Estimated by a model fitted to DFT

Fm-3m Cs2GeF6(111) on Pnma YScO3(110)
functional: estimated r2SCAN+rVV10
interface separation energy: 0.53 J/m2

P63/mmc MoS2(0001) on Pmc21 AlInN2(010) [wurtzite (10-10)]
functional: estimated r2SCAN+rVV10
interface separation energy: 0.65 J/m2

Fm-3m RbI(100) on P21 HfZrO4(001) [ferroelectric hafnia (100)]
functional: estimated r2SCAN+rVV10
interface separation energy: 0.46 J/m2

P4/nmm TmOI(001) on F-43m ScNiBi(100)
functional: estimated r2SCAN+rVV10
interface separation energy: 0.71 J/m2

I4/mcm Cr5B3(101) on Pm-3m TiIr3(110)
functional: estimated r2SCAN+rVV10
interface separation energy: 5.73 J/m2

Pm-3m TiIr3(100) on Cmcm Gd3NbO7(010)
functional: estimated r2SCAN+rVV10
remark: this method failed a lab check: work of separation
interface separation energy: 1.47 J/m2

Y(0001)/In2O3(01−12) (corundum structure)
functional: estimated r2SCAN+rVV10
remark: this method failed a lab check: a work of adhesion's change between two substrates
work of interfacial separation per unit area: 5.27 J/m2

I4/mmm NbGa3(001) on P-3m1 AgScSe2(10-12)
functional: estimated r2SCAN+rVV10
remark: this method failed a lab check: work of separation
interface separation energy: 1.53 J/m2

P63/mmc Hf3Al3C5(0001) on I4/mcm Nb5Si3(101)
functional: estimated r2SCAN+rVV10
interface separation energy: 3.04 J/m2

Pbcn Mo2C(010) on P4/mmm MnIr(110)
functional: estimated r2SCAN+rVV10
interface separation energy: 4.37 J/m2

I-42d CuAlTe2(110) on I-42d AgInS2(101)
functional: estimated r2SCAN+rVV10
interface separation energy: 0.55 J/m2

P42/mnm MoO2(100) on Fddd RuAl2(101)
functional: estimated r2SCAN+rVV10
remark: this method failed a lab check: work of separation
interface separation energy: 2.18 J/m2